Within an ML model of the study of adsorption in HSE06+D4 (starting from r2SCAN's structures), a (103)-oriented surface of orthorhombic Al4ZnPd2La [Immm, No. 71] is found to have a ΔE_ads of H (HSE06-D4) of -0.5 eV.

A (131)-oriented surface of monoclinic Ga3ScO6 [C2/m, No. 12] was studied in an ML model of the study of adsorption in HSE06 (starting from r2SCAN's structures), where its ΔE_H* (HSE06) equals 0.8 eV.

Within ML-RPBE, a (001)-oriented surface of tetragonal AlIrRuFe [P4mm, No. 99] is found to have a hydrogen adsorption energy calculated with the RPBE functional of -0.5 eV.

Within ML-RPBE, a (0001)-oriented surface of rhombohedral ZrScHfN [R3m, No. 160] is found to have a RPBE E_ad(CH3) of -0.3 eV.

A (001)-oriented surface of orthorhombic Ta3LaCa2O11 [Immm, No. 71] was studied in ML-RPBE, where its oxygen adsorption energy calculated with the RPBE functional equals 3.0 eV.

Within ML-RPBE, the (110) surface of CaMgPtSn [Cmc21] is found to have a RPBE E_ad(OH) of -1.5 eV.

A (001)-oriented surface of tetragonal NiMgGe [P4/nmm, No. 129] was studied in ML-RPBE, where its nitrogen adsorption energy calculated with the RPBE functional equals 0.5 eV.

Within an ML model of the study of adsorption in HSE06+D4 (starting from r2SCAN's structures), a (102)-oriented surface of tetragonal In2N [P4/nmm, No. 129] is found to have a HSE06-D4 adsorption energy of OH of -0.1 eV.